Estimated by a model fitted to DFT

hexagonal AuSn(101̄1)/tetragonal IrO₂(110) interface by estimated r²SCAN+rVV10 → work of separation 2.28 J/m²
orthorhombic RbO(001)/monoclinic As₂S₃(010) interface by estimated r²SCAN+rVV10 → work of separation 0.37 J/m²
Os(0001) on top of NaTaO₃(010) by estimated r²SCAN+rVV10 (remark: this method failed a lab check: a work of adhesion's change between two substrates) → work of separation 0.95 J/m²
monoclinic Co₂Al₉(001)/cubic Ir₃Ge₇(100) interface by estimated r²SCAN+rVV10 → work of separation 2.7 J/m²
tetragonal Ba₂Nb₅O₉(001)/hexagonal BaAgP(101̄0) interface by estimated r²SCAN+rVV10 (remark: this method failed a lab check: work of separation) → work of separation 0.69 J/m²
I41/amd YSi2(001) on Ibam Ti6Ge5(010) by estimated r²SCAN+rVV10 → work of separation 2.68 J/m²
TiSi₂(111) (Fddd)/tetragonal Sn(101) interface by estimated r²SCAN+rVV10 → work of separation 1.37 J/m²
orthorhombic Ag₂SiO₃(001)/tetragonal MgSb₂O₆(001) interface by estimated r²SCAN+rVV10 → work of separation 1.46 J/m²
tetragonal Ti₅Se₄(110)/cubic HoMg(100) interface by estimated r²SCAN+rVV10 → work of separation 1.78 J/m²
trigonal HfS₂(0001)/rhombohedral Ca₂PI(101̄4) interface by estimated r²SCAN+rVV10 → work of separation 0.39 J/m²
tetragonal Hf₂Si(101)/orthorhombic FeAl₆(100) interface by estimated r²SCAN+rVV10 → work of separation 3.29 J/m²
Im-3m Ta(110) on R-3m SnSb2Te4(0001) by estimated r²SCAN+rVV10 (remark: this method failed a lab check: work of separation) → work of separation 2.66 J/m²
cubic AlP(110)/orthorhombic LaCrO₃(001) interface by estimated r²SCAN+rVV10 → work of separation 2.25 J/m²
cubic Ag(111)/cubic Ti₃AlN(100) interface by estimated r²SCAN+rVV10 → work of separation 2.37 J/m²
Pd(001) on O-ended PdCoO2(0001) (delafossite structure) by estimated r²SCAN+rVV10 (remark: this method has passed no lab check, and failed one on pairs that react) → work of separation 2.54 J/m²
I4/mmm MoSi2(101) on R-3m RbHoSe2(10-14) by estimated r²SCAN+rVV10 (remark: this method failed a lab check: work of separation) → work of separation 0.91 J/m²
hexagonal CoSn(0001)/cubic PrN(100) interface by estimated r²SCAN+rVV10 (remark: this method failed a lab check: work of separation) → work of separation 1.96 J/m²
orthorhombic TlF₃(101)/tetragonal CuAlSe₂(101) interface by estimated r²SCAN+rVV10 → work of separation 1.37 J/m²
monoclinic Te₂O₅(001)/orthorhombic Na₂PtO₂(011) interface by estimated r²SCAN+rVV10 → work of separation 0.92 J/m²
orthorhombic NiGe(001)/hexagonal LaCu₂(0001) interface by estimated r²SCAN+rVV10 → work of separation 2.78 J/m²
C2/m NbSb2(10-1) on Fm-3m YH2(111) by estimated r²SCAN+rVV10 → work of separation 1.54 J/m²
tetragonal Nb₅Si₃(110)/cubic NbRuSb(110) interface by estimated r²SCAN+rVV10 (remark: this method failed a lab check: work of separation) → work of separation 3.32 J/m²
cubic HfMo₂(100)/orthorhombic Cr₃C(011) interface by estimated r²SCAN+rVV10 → work of separation 5.13 J/m²
tetragonal Zr₃Te(100)/tetragonal W₂B(001) interface by estimated r²SCAN+rVV10 → work of separation 3.83 J/m²
Os(0001) on top of YSi(111) by estimated r²SCAN+rVV10 (remark: this method has passed no lab check, and failed one on pairs that react) → work of separation 3.68 J/m²
Ce(001) on NbN(110) (rock salt structure) by estimated r²SCAN+rVV10 (remark: this method has passed no lab check, and failed one on pairs that react) → work of separation 3.54 J/m²
tetragonal In(001)/cubic SnTe(111) interface by estimated r²SCAN+rVV10 (remark: this method failed a lab check: work of separation) → work of separation 0.59 J/m²
Fm-3m YB12(100) on Pnma Ca2Sn(001) by estimated r²SCAN+rVV10 (remark: this method failed a lab check: work of separation) → work of separation 1.9 J/m²
orthorhombic WP₂(010)/tetragonal CuAu(101) interface by estimated r²SCAN+rVV10 → work of separation 1.75 J/m²
Mg(0001) on top of HfC(001) by estimated r²SCAN+rVV10 (remark: this method has passed no lab check, and failed one on pairs that react) → work of separation 1.53 J/m²
tetragonal IrO₂(100)/orthorhombic BaPd(010) interface by estimated r²SCAN+rVV10 → work of separation 2.48 J/m²
CuPd(110) on Al2SiO5(101) (andalusite structure) by estimated r²SCAN+rVV10 (remark: this method failed a lab check: a work of adhesion's change between two substrates) → work of separation 0.82 J/m²